Estimates, from a fitted model

For each compound: ML-estimated high-frequency dielectric constant; ML-estimated total thermal conductivity [W/(m K)]; ML-estimated Debye temperature θ_D [K]; ML-estimated Young modulus [gigapascals]
zirconium nitride fluoride is 5.2 6.5 513 218
CdH2 (Fm-3m) is 5.4 3.79 248 39.9
FeSb2S5 is 10.6 1.64 248 49.3
magnesium germanium arsenide is 9.7 8.4 296 71
K3Pb2I7 is 4.88 0.354 116 17.8
Pb3ZnNb2Se9 is 10.0 0.59 174 43.2
NiSiO3 is 3.13 7.1 663 200
SrDy2NiO5 is 4.19 2.48 381 185
InSe0.9S0.1 is 7.6 3.46 177 40.0
Zn4Cd3Se7 is 6.1 3.13 224 59
TbMgO3 is 3.93 4.92 496 215
K2Zn3In2S7 is 4.39 1.68 244 45.1
CoAs2F12 is 1.98 1.82 235 25.9
europium trihydride is 6.8 4.91 334 71
AlV0.15As2.85O9 is 2.86 4.94 412 81
TmAlO3 is 3.65 6.9 602 306
TbBiO3 (Pnma) is 5.3 1.33 299 123
In0.4Fe0.6H3O3 is 3.46 2.78 481 90
Sb0.978In0.15Se2 is 14.4 0.73 174 34.4
CoBr is 4.90 3.02 168 31.4
PbZr0.42Ti0.58O3 is 5.8 1.76 302 108
Cs3LuF6 is 2.11 1.05 186 32.4
SrEuGaO4 is 3.93 3.90 402 150
Al0.6In0.4N (P6_3mc) is 4.87 23.3 598 235
Li0.2Na0.8IO3 is 3.15 0.95 269 44.9
DyCu4P12 is 13.8 3.13 449 138
Pb1.83Mg0.16Nb1.84O6.39 is 5.7 1.13 305 102
Al0.9In0.1N is 4.34 18.9 820 286
GdAgGe3S5 is 10.0 0.66 264 63
Ba2Zn2Fe12O22 is 4.93 4.27 466 145
CsAl5S8 is 4.19 1.63 289 43.8